Surrogate-model predictions

{"compound": "Pm-3m Fe4N(110) on P63/mmc MnBi(10-10)", "method": "ML-r2SCAN+rVV10", "W_sep [J/m^2]": 2.4}
{"compound": "rhombohedral PtTe(0001) grown on cubic NbO(110)", "method": "ML-r2SCAN+rVV10", "W_sep [J/m^2]": 1.02}
{"compound": "Fe(110) on a SrO-ended SrTiO3(001) substrate", "method": "ML-r2SCAN+rVV10", "remark": "this method failed a lab check: a work of adhesion's change between two substrates", "W_sep [J/m^2]": 1}
{"compound": "Fd-3m YNi2(111) on I-4 Ni3P(110)", "method": "ML-r2SCAN+rVV10", "W_sep [J/m^2]": 3.15}
{"compound": "Os(0001) on a CaMoO4(001) substrate", "method": "ML-r2SCAN+rVV10", "remark": "this method failed a lab check: a work of adhesion's change between two substrates", "W_sep [J/m^2]": 0.95}
{"compound": "orthorhombic Cu2GeTe3(010) grown on C15 MgCu2(111)", "method": "ML-r2SCAN+rVV10", "W_sep [J/m^2]": 1.35}
{"compound": "Os(0001) on a HfSiO4(100) substrate", "method": "ML-r2SCAN+rVV10", "remark": "this method failed a lab check: a work of adhesion's change between two substrates", "W_sep [J/m^2]": 1.09}
{"compound": "fcc Al(111) grown on orthorhombic PdSe2(001)", "method": "ML-r2SCAN+rVV10", "remark": "this method failed a lab check: work of separation", "W_sep [J/m^2]": 0.94}
{"compound": "trigonal SiTe2(10-10) grown on CrB-type TaB(111)", "method": "ML-r2SCAN+rVV10", "W_sep [J/m^2]": 2.35}
{"compound": "tetragonal YSi2(001) grown on cubic SrN2O6(100)", "method": "ML-r2SCAN+rVV10", "remark": "this method failed a lab check: work of separation", "W_sep [J/m^2]": 2.04}
{"compound": "rhombohedral MgPdF6(01-12) grown on rhombohedral MgB9N(0001)", "method": "ML-r2SCAN+rVV10", "W_sep [J/m^2]": 3.74}
{"compound": "P63/mmc Be(10-10) on Pna21 BiInO3(110)", "method": "ML-r2SCAN+rVV10", "remark": "this method failed a lab check: work of separation", "W_sep [J/m^2]": 1.94}
{"compound": "P-3m1 TiTe2(0001) on F-43m BN(110)", "method": "ML-r2SCAN+rVV10", "remark": "this method failed a lab check: work of separation", "W_sep [J/m^2]": 0.29}
{"compound": "α-Pa(110) grown on hexagonal YGa2(11-20)", "method": "ML-r2SCAN+rVV10", "W_sep [J/m^2]": 2.8}
{"compound": "tetragonal CuAu(110) grown on cubic FeNi3(110)", "method": "ML-r2SCAN+rVV10", "W_sep [J/m^2]": 3.27}
{"compound": "cubic MgPd(100) grown on C40 NbGe2(0001)", "method": "ML-r2SCAN+rVV10", "W_sep [J/m^2]": 3.03}